glassy silicon aluminum boron oxynitride (Si0.6Al0.28B0.12O0.686N0.743) by ML-r2SCAN with HSE06's shift (remark: a learned potential made the glass; this method failed a lab check) -> estimated Tauc gap 5.07 eV
amorphous Sb20Ge14Te6Se60 by ML-r2SCAN with HSE06's shift (remark: a learned potential made the glass; this method failed a lab check) -> estimated Tauc gap 1.51 eV
glassy silicon tellurium boron oxynitride (Si0.54Te0.29B0.17O0.676N0.826) by ML-r2SCAN with HSE06's shift (remark: a learned potential made the glass; this method failed a lab check) -> estimated Tauc gap 3.05 eV
glassy Hf0.42Ta0.38Mg0.2O1.99 by ML-r2SCAN with HSE06's shift (remark: a learned potential made the glass; this method failed a lab check) -> estimated Tauc gap 4.96 eV
amorphous Si52Ba19Mg15Al14 oxynitride with 30% N by ML-r2SCAN with HSE06's shift (remark: a learned potential made the glass; this method failed a lab check) -> estimated Tauc gap 4.90 eV
glassy Al0.52Sr0.48O1.26 by ML-r2SCAN with HSE06's shift (remark: a learned potential made the glass; this method failed a lab check) -> estimated Tauc gap 4.91 eV
amorphous Si69Ge31 oxide by ML-r2SCAN with HSE06's shift (remark: a learned potential made the glass; this method failed a lab check) -> estimated Tauc gap 5.93 eV
glassy Hf0.54Mg0.38Ge0.08O1.62 by ML-r2SCAN with HSE06's shift (remark: a learned potential made the glass; this method failed a lab check) -> estimated Tauc gap 5.41 eV
glassy silicon aluminum oxynitride (Si0.56Al0.44O0.817N0.642) by ML-r2SCAN with HSE06's shift (remark: a learned potential made the glass; this method failed a lab check) -> estimated Tauc gap 5.18 eV
glassy Si0.45Ge0.31Te0.24 by ML-r2SCAN with HSE06's shift (remark: a learned potential made the glass; this method failed a lab check) -> estimated Tauc gap 0.71 eV
glassy Al0.57La0.36Si0.07O1.54 by ML-r2SCAN with HSE06's shift (remark: a learned potential made the glass; this method failed a lab check) -> estimated Tauc gap 6.00 eV
glassy Ti0.47La0.22Ta0.18Ge0.13O1.98 by ML-r2SCAN with HSE06's shift (remark: a learned potential made the glass; this method failed a lab check) -> estimated Tauc gap 4.35 eV
amorphous Sb75Ge14Si11 oxide by ML-r2SCAN with HSE06's shift (remark: a learned potential made the glass; this method failed a lab check) -> estimated Tauc gap 3.23 eV
glassy Nb0.72Ti0.15Ta0.08Ba0.05O2.35 by ML-r2SCAN with HSE06's shift (remark: a learned potential made the glass; this method failed a lab check) -> estimated Tauc gap 4.17 eV
amorphous Al15Ge13Te72 by ML-r2SCAN with HSE06's shift (remark: a learned potential made the glass; this method failed a lab check) -> estimated Tauc gap 0.70 eV
glassy Te0.39Si0.27S0.26As0.08 by ML-r2SCAN with HSE06's shift (remark: a learned potential made the glass; this method failed a lab check) -> estimated Tauc gap 1.26 eV
glassy Se0.44S0.35Sb0.21 by ML-r2SCAN with HSE06's shift (remark: a learned potential made the glass; this method failed a lab check) -> estimated Tauc gap 1.40 eV
glassy Se0.39Te0.37Sb0.24 by ML-r2SCAN with HSE06's shift (remark: a learned potential made the glass; this method failed a lab check) -> estimated Tauc gap 0.77 eV
glassy Nb0.95Zn0.05O2.43 by ML-r2SCAN with HSE06's shift (remark: a learned potential made the glass; this method failed a lab check) -> estimated Tauc gap 4.14 eV
amorphous La94Co6 oxynitride with 40% N by ML-r2SCAN with HSE06's shift (remark: a learned potential made the glass; this method failed a lab check) -> estimated Tauc gap 2.75 eV
amorphous Si41As23Se36 by ML-r2SCAN with HSE06's shift (remark: a learned potential made the glass; this method failed a lab check) -> estimated Tauc gap 1.78 eV
amorphous Si59P18B15Zn8 oxide by ML-r2SCAN with HSE06's shift (remark: a learned potential made the glass; this method failed a lab check) -> estimated Tauc gap 6.66 eV
amorphous Si63Ge26Sr11 oxynitride with 41% N by ML-r2SCAN with HSE06's shift (remark: a learned potential made the glass; this method failed a lab check) -> estimated Tauc gap 4.48 eV
glassy Se0.51Si0.35S0.1Ge0.04 by ML-r2SCAN with HSE06's shift (remark: a learned potential made the glass; this method failed a lab check) -> estimated Tauc gap 2.35 eV